Estimates, from a fitted model

Columns: ML-estimated c-axis length [nm]; ML-estimated linear coefficient of thermal expansion [10⁻⁶/K]; ML-estimated shear modulus [GPa]; ML-estimated Debye temperature [kelvins]; ML-estimated average volume per atom [Å³]
Sr0.15Ba2.85Ta6Si4O26 (No. 189) = 0.74, 5.3, 75, 434, 14.0
ZnBi2Pd (P63/mmc) = 0.77, 17, 19, 162, 23
BaNi2As1.9P0.1 (No. 139) = 1.28, 16, 30, 239, 20
CoSnSeCl (No. 129) = 1.21, 16, 23, 226, 21
Co3Cr2S2 (No. 166) = 0.93, 12, 72, 414, 12.7
Ti2V2Ni2O (No. 139) = 0.67, 10, 90, 444, 12.3
Re3Se0.07S6.93Br7 (No. 159) = 0.96, 22, 10, 151, 26
Pr3Cu2Sb3O14 (No. 166) = 1.38, 9, 63, 418, 12.8
Cs6Na3AlSb4 (No. 194) = 1.13, 33, 7.0, 128, 40
CsZr2As3O12 (No. 167) = 1.51, 6.0, 38, 383, 16.1
SrMnSi (P4/nmm) = 0.72, 14, 33, 309, 24
NaAs2 (No. 129) = 0.94, 26, 12, 222, 25
BaYCuClO3 (No. 129) = 1.34, 15, 44, 340, 15.9
SrCu2As1.48Sb0.52 (I4/mmm) = 1.20, 19, 24, 233, 19.9
PrSn3Au (No. 107) = 1.25, 15, 24, 189, 25
HoTe8Mo6 (R-3) = 1.24, 12, 30, 208, 24
CaCu2P2 (No. 139) = 1.01, 16, 49, 355, 15.8
DyCo4C4 (No. 142) = 0.91, 8, 90, 504, 10.3
Sr2NiO2Br2 (No. 139) = 1.75, 19, 28, 248, 19.5
HoAgZnAs1.8P0.2 (No. 164) = 0.68, 13, 39, 259, 21
La0.59Y0.41Cu2 (No. 191) = 0.53, 15, 19, 205, 19.5
Sn0.9Bi0.1 (P63/mmc) = 0.54, 19, 16, 157, 28
MnBa2 (No. 139) = 1.49, 21, 7.1, 122, 42
Sr2Ni0.98Mg0.02WO6 (I4/m) = 0.80, 11, 66, 414, 12.2
Mn3Sb0.9Bi0.1N0.91 (No. 123) = 0.77, 17, 51, 317, 14.1
CsAl3ZnH12 (No. 146) = 1.13, 24, 9, 281, 14.8
SmZn3As3 (No. 194) = 1.53, 12, 39, 292, 21
La0.21Gd0.79 (R-3m) = 1.34, 11, 20, 164, 34
K3Sb3Co2O12 (No. 189) = 0.76, 13, 40, 377, 14.1
InSi2O2 (I4/mmm) = 1.57, 12, 33, 333, 16.9
SrTi4O9 (No. 150) = 0.88, 9, 68, 551, 11.5
Eu3Zn2Sb3O14 (No. 166) = 1.15, 7.5, 67, 412, 12.6